Machine-learning estimates, not calculations

When the N_C-O_C complex in C in Fd-3m is calculated with ML-predicted HSE06, the binding energy of the 0 complex is 3.74 eV.
When Re in interstitial configuration in the 0 charge state in Si2N2O in Cmc21 (orthorhombic) is calculated with estimated HSE06, the migration barrier is 0.83 eV.
We ran ML-predicted HSE06 on a B atom occupying a Hf site paired with Sc at a Hf site in Hf0.5Zr0.5O2 in hafnia's polar orthorhombic form, with Hf and Zr in alternate (001) planes and found that its neutral-state association energy is 1.1 eV.
When Sc in interstitial configuration [+1] in HfO2 (monoclinic) is calculated with estimated HSE06, the rate-limiting migration barrier is 2.41 eV.
When a nearest-neighbor pair of substitutional tellurium on the nitrogen sublattice and aluminum on the silicon site in β-Si3N4 is calculated with ML-HSE06 (remark: shallow levels aren't counted), the (+2/+1) level measured from the valence band maximum is 0.56 eV.
We ran ML-HSE06 on interstitial nitrogen beside an extra, interstitial beryllium atom in 2H-WS2 in P63/mmc and found that its energy lowering upon pairing, Be_i(+1) + N_i(0) → Be_i–N_i(+1) is 2.12 eV.
When interstitial Mo atoms with charge +3 in TiO2 (anatase) is calculated with ML-r2SCAN, the rate-limiting migration barrier is 1.48 eV.
We ran estimated HSE06 on Sb in interstitial configuration, q = 0 in hafnon, HfSiO4 and found that its kinetic barrier to long-range diffusion is 0.48 eV.
We ran ML-HSE06 on an As_Cd substitution paired with a Sc atom occupying a Cd site in zinc-blende CdTe and found that its binding energy (Fermi level at the conduction band's bottom) is 0.44 eV.
When the Hf_Si substitutional defect next to an interstitial C atom in α-quartz SiO2 in P3221 is calculated with ML-estimated HSE06 (remark: shallow levels aren't counted), the E(-1/-2) − E_VBM is 5.64 eV.
When the nearest-neighbour pair of B at a site normally held by Ge and Sb substituting for Ge in alpha-Ge is calculated with ML-estimated HSE06, the pair binding energy (B_Ge(-1) + Sb_Ge(+1) → B_Ge–Sb_Ge(0)) is 0.34 eV.
When substitutional As on the O sublattice next to Ca on the In site in bixbyite In2O3 is calculated with surrogate HSE06 (remark: shallow levels aren't counted), the location of ε(0/-1) above the valence band edge is 2.52 eV.
When an I atom occupying an O site beside Ag in place of one Sn atom in rutile SnO2 in P42/mnm is calculated with ML-HSE06, the binding energy at E_F = the conduction band's bottom is 2.13 eV.
We ran ML-estimated HSE06 on a nearest-neighbor pair of the O vacancy and a La_Ga substitution in β-Ga2O3 and found that its complex binding energy with E_F at the conduction band's bottom is 0.28 eV.
We ran ML-predicted HSE06 on the first-neighbour pair formed by a single Ba atom replacing Ga and interstitial F in crystalline InGaZnO4, with Ga and Zn ordered in rows (remark: shallow levels aren't counted) and found that its thermodynamic +2/+1 level above the valence band is 0.04 eV.
We ran ML-estimated HSE06 on Cl atom at an interstitial site carrying total charge +3 in SiC in P63mc (4H) and found that its kinetic barrier to long-range diffusion is 2.18 eV.
We ran surrogate HSE06 on Al on B's site next to Ta on B's site in zinc-blende BAs (remark: shallow levels aren't counted) and found that its energy of the +2/+1 transition above the valence band top is 0.66 eV.
When S on O's site next to Te on O's site in wurtzite ZnO in P63mc is calculated with estimated HSE06, the binding energy of the 0 complex is 0.06 eV.
We ran ML-estimated HSE06 on interstitial Cl next to interstitial H in zinc-blende GaAs and found that its pair binding energy (Cl_i(-1) + H_i(+1) → Cl_i–H_i(0)) is 1.12 eV.
We ran ML-predicted r2SCAN on As in interstitial configuration with charge 0 in ZrSiO4 in I41/amd (zircon-type) and found that its hopping barrier for long-range diffusion is 0.56 eV.
When interstitially diffusing S carrying total charge 0 in rhombohedral LaAlO3 is calculated with ML-r2SCAN, the diffusion barrier is 1.15 eV.
We ran ML-HSE06 on Hf at a Ge site next to a Mg atom occupying a Ge site in quartz-type GeO2 (remark: shallow levels aren't counted) and found that its position of the -1/-2 level above the VBM is 3.2 eV.
When a complex of the C_N substitutional defect and the As_N substitutional defect at nearest-neighbour separation in wurtzite AlN is calculated with ML-HSE06 (remark: shallow levels aren't counted), the transition level above valence band (+4/+3) is 0.09 eV.
When interstitially diffusing Ti, q = +2 in litharge-type SnO is calculated with ML-predicted r2SCAN, the migration barrier is 1.02 eV.